Estimated by a model fitted to DFT

estimated HSE predicts that Ta on In's site next to interstitial Be in zinc-blende InP in F-43m has a pair binding energy ((Ta$_{\mathrm{In}}$-Be$_{\mathrm{i}}$)$^{4+}$ formed from Ta$_{\mathrm{In}}^{2+}$ + Be$_{\mathrm{i}}^{2+}$, positive means attraction) of -1.39 eV.

ML-estimated HSE gives Hf on O's site next to Sn on Hf's site in monoclinic HfO2 in P21/c a pair binding energy ((Hf$_{\mathrm{O}}$-Sn$_{\mathrm{Hf}}$)$^{2-}$ formed from Hf$_{\mathrm{O}}^{0}$ + Sn$_{\mathrm{Hf}}^{2-}$, positive means attraction) of 1.99 eV.

ML-HSE gives Cl on O's site next to interstitial Li in bixbyite In2O3 in Ia-3 a pair binding energy (neutral defects, positive means attraction) of -0.29 eV.

ML-estimated HSE predicts that Li on Sc's site next to Sr on Sc's site in cubic Sc2O3 in Ia-3 has a pair binding energy ((Li$_{\mathrm{Sc}}$-Sr$_{\mathrm{Sc}}$)$^{0}$ formed from Li$_{\mathrm{Sc}}^{0}$ + Sr$_{\mathrm{Sc}}^{0}$, positive means attraction) of 1.43 eV.

ML-HSE predicts that Ba on Zr's site next to Li on Hf's site in HfZrO4 in Pc (an ordered alloy) has a pair binding energy ((Ba$_{\mathrm{Zr}}$-Li$_{\mathrm{Hf}}$)$^{0}$ formed from Ba$_{\mathrm{Zr}}^{0}$ + Li$_{\mathrm{Hf}}^{0}$, positive means attraction) of 2.06 eV.

ML-HSE gives C on Si's site next to interstitial Mn in β-Si3N4 in P63/m a pair binding energy ((C$_{\mathrm{Si}}$-Mn$_{\mathrm{i}}$)$^{3-}$ formed from C$_{\mathrm{Si}}^{2-}$ + Mn$_{\mathrm{i}}^{-}$, positive means attraction) of 2.95 eV.

estimated HSE predicts that substitutional Sc on the Al site paired with substitutional Se on the O site in α-Al$_2$O$_3$ has a pair binding energy (Fermi level in the middle of the gap, positive means attraction) of 0.16 eV.

ML-predicted HSE gives substitutional B paired with the N interstitial in cubic diamond (C) a pair binding energy (Fermi level at the valence band maximum, positive means attraction) of 2.15 eV.

ML-estimated HSE gives substitutional Mg on the C site paired with substitutional vanadium on the Si site in 4H-SiC a pair binding energy (neutral defects, positive means attraction) of 1.84 eV.

estimated HSE predicts that substitutional Ga on the Si site paired with substitutional Sc on the Si site in alpha-quartz SiO$_2$ in P3$_2$21 has a pair binding energy ((Ga$_{\mathrm{Si}}$-Sc$_{\mathrm{Si}}$)$^{-}$ formed from Ga$_{\mathrm{Si}}^{-}$ + Sc$_{\mathrm{Si}}^{0}$, positive means attraction) of 0.66 eV.

ML-predicted HSE predicts that substitutional O on the N site paired with the Ga self-interstitial in wurtzite GaN in P6$_3$mc has a pair binding energy ((O$_{\mathrm{N}}$-Ga$_{\mathrm{i}}$)$^{+}$ formed from O$_{\mathrm{N}}^{+}$ + Ga$_{\mathrm{i}}^{+}$ + e⁻, positive means attraction) of 0.4 eV.

ML-estimated HSE gives substitutional Bi paired with substitutional Sc in diamond cubic Si a pair binding energy (Fermi level in the middle of the gap, positive means attraction) of 0.75 eV.

ML-predicted HSE predicts that substitutional Mg on the Ca site paired with substitutional O on the F site in alpha-CaF$_2$ has a pair binding energy (neutral defects, positive means attraction) of 0.32 eV.

ML-predicted HSE predicts that an O vacancy defect paired with the Cl interstitial in rutile TiO$_2$ has a pair binding energy ((v$_{\mathrm{O}}$-Cl$_{\mathrm{i}}$)$^{3+}$ formed from v$_{\mathrm{O}}^{2+}$ + Cl$_{\mathrm{i}}^{+}$, positive means attraction) of 0.5 eV.

ML-estimated HSE predicts that As on Ge's site next to interstitial K in diamond-cubic Ge in Fd-3m has a pair binding energy (Fermi level at the conduction band minimum, positive means attraction) of 0.11 eV.

surrogate HSE gives substitutional Nb on the Zr site paired with substitutional Nb on the Zr site in monoclinic ZrO$_2$ a pair binding energy ((Nb$_{\mathrm{Zr}}$-Nb$_{\mathrm{Zr}}$)$^{2-}$ formed from Nb$_{\mathrm{Zr}}^{-}$ + Nb$_{\mathrm{Zr}}^{-}$, positive means attraction) of -0.1 eV.

estimated HSE gives substitutional Al on the La site paired with the Fe interstitial in A-La$_2$O$_3$ a pair binding energy ((Al$_{\mathrm{La}}$-Fe$_{\mathrm{i}}$)$^{4+}$ formed from Al$_{\mathrm{La}}^{0}$ + Fe$_{\mathrm{i}}^{4+}$, positive means attraction) of 1.08 eV.

surrogate HSE predicts that the K interstitial paired with the O interstitial in 2H-MoS$_2$ has a pair binding energy (neutral defects, positive means attraction) of 0.24 eV.

ML-estimated HSE predicts that Te on O's site next to Zr on Ga's site in β-Ga2O3 in C2/m has a pair binding energy ((Te$_{\mathrm{O}}$-Zr$_{\mathrm{Ga}}$)$^{3+}$ formed from Te$_{\mathrm{O}}^{2+}$ + Zr$_{\mathrm{Ga}}^{+}$, positive means attraction) of -0.76 eV.

ML-estimated HSE gives substitutional Sc on the In site paired with an In vacancy defect in monoclinic InGaZnO$_4$ in P2/m (alloy with ordered site occupancy) a pair binding energy (neutral defects, positive means attraction) of 0.13 eV.

ML-predicted HSE gives substitutional Cu on the Zn site paired with substitutional Sb on the Zn site in zinc-blende ZnS in F$\bar{4}$3m a pair binding energy (Fermi level at the conduction band minimum, positive means attraction) of -0.24 eV.

surrogate HSE gives F on O's site next to Hf on Be's site in wurtzite BeO in P63mc a pair binding energy ((F$_{\mathrm{O}}$-Hf$_{\mathrm{Be}}$)$^{2-}$ formed from F$_{\mathrm{O}}^{-}$ + Hf$_{\mathrm{Be}}^{-}$, positive means attraction) of 3.86 eV.

estimated HSE predicts that Ga on W's site next to a vacancy of Se in 2H-WSe2 in P63/mmc has a pair binding energy (Fermi level at the conduction band minimum, positive means attraction) of 0.13 eV.

ML-predicted HSE predicts that substitutional C on the N site paired with substitutional Nb on the Al site in 2H-AlN has a pair binding energy ((C$_{\mathrm{N}}$-Nb$_{\mathrm{Al}}$)$^{-}$ formed from C$_{\mathrm{N}}^{-}$ + Nb$_{\mathrm{Al}}^{0}$, positive means attraction) of 0.29 eV.